Machine-learning estimates, not calculations

surrogate r²SCAN+rVV10 gives hexagonal HfB2 (10-11) deposited on tetragonal ZnF2 (110) (remark: this method failed a lab check: work of separation) a work of separation of 1.43 J/m².
surrogate r²SCAN+rVV10 gives orthorhombic IrGe (001) deposited on tetragonal AlInP2 (001) [zincblende (100)] (remark: this method failed a lab check: work of separation) a work of separation of 1.86 J/m².
surrogate r²SCAN+rVV10 predicts that cubic HfRu (100) deposited on hexagonal CuS (0001) has a work of separation of 4.72 J/m².
surrogate r²SCAN+rVV10 gives hexagonal Dy (10-10) deposited on orthorhombic IrGe (101) a work of separation of 3.64 J/m².
surrogate r²SCAN+rVV10 gives cubic TlBr (110) deposited on tetragonal InGaP2 (112) [zincblende (110)] a work of separation of 0.65 J/m².
surrogate r²SCAN+rVV10 gives Ag(001) on SrO(110) (rock salt structure) (remark: this method failed a lab check: a work of adhesion's change between two substrates) a work of separation of 0.99 J/m².
surrogate r²SCAN+rVV10 predicts that Fm-3m Al(110) on Pm-3n Cr3Si(100) has a work of separation of 3.5 J/m².
surrogate r²SCAN+rVV10 gives Os (0001) bonded to Zr-ended aluminium diboride-structured ZrB2 (0001) (remark: this method has passed no lab check, and failed one on pairs that react) a work of separation of 5.55 J/m².
surrogate r²SCAN+rVV10 gives fcc Al (110) deposited on body-centered tetragonal In (101) a work of separation of 1.26 J/m².
surrogate r²SCAN+rVV10 gives tetragonal MoO2 (001) deposited on tetragonal TiAl3 (001) a work of separation of 2.9 J/m².
surrogate r²SCAN+rVV10 predicts that tetragonal Fe2B (101) deposited on trigonal Ti3O (10-10) has a work of separation of 4.3 J/m².
surrogate r²SCAN+rVV10 gives fluorite CaF2 (111) deposited on orthorhombic Ag3AsS4 (010) a work of separation of 0.34 J/m².